Surrogate-model predictions

Q: What does ML-r²SCAN+rVV10 give for Co2MnSn(110) covered by Ta2Ni(110)?
A: The interfacial work of separation is 4.61 J m-2.